melt-quenched amorphous 82.4SnO₂–15.3In₂O₃–2.4Ga₂O₃ (mol%) by ML-r²SCAN with HSE06's shift (remark: a learned potential made the glass; this method failed a lab check) => predicted Tauc optical gap 2.15 eV
Pt₄Ag₁₈Ga₆CrSr₈ (Pnma) by ML-r²SCAN => bulk modulus 66 GPa
SrLa₂Al₂O₇ (strontium lanthanum aluminum oxide) (I4/mmm), (001) surface plane by ML-r²SCAN => H adsorption energy (r2SCAN) 0.99 eV
amorphous SiO2/HfO2 with an oxide layer of 50% Th and 50% P by ML-r²SCAN (remark: a learned potential made the glass; this method failed a lab check; the HfO2 is largely crystalline) => threshold voltage shift -0.422 V
melt-quenched amorphous 61.1SiO₂–29.9La₂O₃–9Sc₂O₃ (mol%) by ML-r²SCAN (remark: a learned potential made the glass) => formation energy -3.42 eV per atom
(001)-oriented OSiPd surface (Pbca) by ML-r²SCAN => vacuum work function 5.49 eV
Ir-Pd-Pt compound IrPdPt₆ (P4/mmm) by ML-r²SCAN => bulk modulus 267 GPa
In0.25Ga0.75As/In0.25Ga0.75As0.625P0.375 on GaAs(001) by ML-HSE06 + spin-orbit coupling (remark: this method failed a lab check) => VBO (In₀.₂₅Ga₀.₇₅As relative to In₀.₂₅Ga₀.₇₅As₀.₆₂₅P₀.₃₇₅) 0.22 eV
IrGa on top of GaAs(001) by ML-r²SCAN with HSE06 band edges (remark: this method failed a lab check) => n-type Schottky barrier 0.65 eV
CaZn₂S₃ (calcium zinc sulfide) (Cc) by ML-r²SCAN+rVV10 => formation energy from the elements -1.33 eV per atom
(111̄)-oriented HgAg₂GeTe₃O surface (Cm) by ML-r²SCAN+rVV10 => γ_surf 0.35 J m-2
melt-quenched amorphous As₃₀S₅₉Se₁₁ by ML-r²SCAN+rVV10 (remark: a learned potential made the glass) => tensile modulus 13.0 GPa